| compound | symmetry | system | functional | remark | result |
|---|---|---|---|---|---|
| strontium nickel germanide (SrNi₂Ge) | P6₃/mmc | neutral vacancy on the Ni sublattice, Ni-rich | ML-r2SCAN meta-GGA | - | formation energy 0.6 eV |
| HfOs/Ga₂AsP (001) stack | - | - | ML-r2SCAN with HSE06 band edges | this method failed a lab check | Schottky barrier height for electrons 0.9 eV |